At the ML-DD-RSH-CAM level, an In-on-Cd substitution (InCd) in Fe2CdSiTe2S2 (Fmm2) (remark: further charges may be stable) shows a donor level (+/0) above E_v of 0.89 eV.